Estimated by a model fitted to DFT

{"formula": "film of orthorhombic V6Si5(011) on rhombohedral TlBiS2(01-12)", "xc": "ML-predicted r2SCAN+rVV10", "remark": "this method failed a lab check: work of separation", "ideal work of separation [J/m^2]": 1.67}
{"formula": "film of marcasite-type NiSb2(010) on orthorhombic Ru4Si3(001)", "xc": "ML-predicted r2SCAN+rVV10", "ideal work of separation [J/m^2]": 2.94}